Formula & Functional & Remark & ΔE$_{form}$ [eV/atom] \\
\hline
glassy Co$_{80}$B$_{16}$Ta$_4$ & ML-DFT-r2SCAN & a learned potential made the glass & 0.04 \\
H$_{49}$N$_{22}$Zr$_{17}$Ti$_{12}$ glass (2.054 g/cc) & ML-r2SCAN+rVV10 & a learned potential made the glass & -0.96 \\